Q: What does ML-r²SCAN with HSE06 band edges give for IrGe on AlGaN2(10-10) (remark: this method failed a lab check)?
A: The Ec − EF at the interface is 1.95 eV.

Task: estimate the ML-r²SCAN with HSE06 band edges result for ScCo on GaSb(100) (remark: this method failed a lab check).
Answer: Ec − EF at the interface 0.20 eV

Q: What does ML-r²SCAN with HSE06 band edges give for ScPt on ZnS(001) (remark: this method failed a lab check)?
A: The Ec − EF at the interface is 0.86 eV.

Task: estimate the ML-r²SCAN with HSE06 band edges result for TiTe on Si(100) (remark: this method failed a lab check).
Answer: Ec − EF at the interface 0.33 eV

Task: estimate the ML-r²SCAN with HSE06 band edges result for ZrN on InAlAs2(001) (remark: this method failed a lab check).
Answer: Ec − EF at the interface 0.62 eV

Q: What does ML-r²SCAN with HSE06 band edges give for TaN on SiGe(110) (remark: this method failed a lab check)?
A: The Ec − EF at the interface is 0.77 eV.

Task: estimate the ML-r²SCAN with HSE06 band edges result for Ca5Au3 on InP(001) (remark: this method failed a lab check).
Answer: Ec − EF at the interface -0.03 eV

Task: estimate the ML-r²SCAN with HSE06 band edges result for CuZn on ZnO(0001) (remark: this method failed a lab check).
Answer: Ec − EF at the interface 0.02 eV

Q: What does ML-r²SCAN with HSE06 band edges give for Sb on AlN(000-1) (remark: this method failed a lab check)?
A: The Ec − EF at the interface is 2.95 eV.

Task: estimate the ML-r²SCAN with HSE06 band edges result for Pd5B2 on 3C-SiC(110) (remark: this method failed a lab check).
Answer: Ec − EF at the interface 0.55 eV

Q: What does ML-r²SCAN with HSE06 band edges give for TiPt8 on 4H-SiC(0001) (remark: this method failed a lab check)?
A: The Ec − EF at the interface is 1.96 eV.

Task: estimate the ML-r²SCAN with HSE06 band edges result for Rh3Te2 on O-terminated diamond(111) (remark: this method failed a lab check).
Answer: Ec − EF at the interface 3.91 eV